Machine-learning estimates, not calculations

- BAs (space group F-43m), migration of interstitial Cr, zinc-blende, charge +3: estimated r2SCAN migration barrier 2.48 eV
- Au (space group Fm-3m), Ge(Au) diffusing via V(Au), fcc: ML-estimated r2SCAN rate-limiting migration barrier 0.29 eV
- orthorhombic Si2N2O, substitutional I on the N sublattice diffusing with a N vacancy, q = +3: ML-predicted r2SCAN long-range migration barrier 4.25 eV
- polar orthorhombic HfO2, interstitial Pd atom, q = 0: ML-r2SCAN energy barrier for diffusion (excluding formation) 1.28 eV
- BeO (space group P63mc), interstitial Fe diffusion, wurtzite, charge +2: ML-estimated HSE06 migration energy 1.68 eV
- C, W_int [+1], diamond-cubic: ML-predicted HSE06 energy barrier for diffusion (excluding formation) 3.24 eV
- InP, diffusing Pt interstitials in the +2 charge state, zinc-blende: surrogate HSE06 energy barrier for diffusion (excluding formation) 1.05 eV
- ZrSiO4, +2 state of Fe in interstitial configuration, zircon-type: ML-HSE06 migration barrier 0.48 eV
- Y2O3, interstitial N atoms [-1], bixbyite: ML-estimated r2SCAN migration energy 1.58 eV
- fcc Ag, Re_Ag–V_Ag pair: surrogate r2SCAN activation energy for migration 1 eV
- Ga2O3, Ni_int carrying total charge 0, β-phase: estimated r2SCAN diffusion barrier 0.31 eV
- Ta (space group Im-3m), O migration by the vacancy mechanism, bcc, on Ta's site, paired with a vacancy of Ta: estimated r2SCAN migration barrier 1.05 eV
- Rh (space group Fm-3m), interstitially diffusing He, fcc: estimated r2SCAN migration barrier 0.3 eV
- YF3, +1 state of diffusing B interstitials, orthorhombic: ML-estimated r2SCAN activation energy for migration 0.97 eV
- SiO2 (space group P3221), migration of interstitial H, α-quartz, charge -1: surrogate r2SCAN migration enthalpy 0.83 eV
- SiC, I on the C site paired with a C vacancy [+1], 4H: surrogate r2SCAN migration barrier 5.22 eV